ML-HSE06 + spin-orbit coupling predicts that Hg0.0625Mg0.9375S/MgS on GaAs(001) (remark: this method failed a lab check) has a conduction band offset of MgS with respect to Hg0.0625Mg0.9375S of 0.49 eV.
ML-DFT-r2SCAN gives Ca2F8Zr [Pnma] a mh* of 10.1 m0.
ML-DFT-r2SCAN predicts that cobalt aluminum oxide [P3m1] has an optical dielectric constant calculated with r2SCAN of 3.62.
ML-r²SCANh gives Np4O21Pb2Si2Sn4 [Fd-3m] an E_f of -2.57 eV atom⁻¹.
ML-r²SCAN+rVV10 with HSE06 band edges gives CoAl(110)/CaWO4(001) a Schottky barrier height for electrons of 1.23 eV.
ML-DFT-r2SCAN predicts that an isolated Mn solute atom in tantalum metal [Im-3m] has a heat of solution with respect to the pure elemental solute of 0.27 eV.
ML-DFT-r2SCAN gives Ni2Sc2Zn [P4/mbm] an E_f of -0.45 eV atom⁻¹.
ML-r²SCAN with HSE06 band edges gives a film of Rh2Sn on β-Ga2O3(001) (remark: this method failed a lab check) a Schottky barrier height for electrons of 1.06 eV.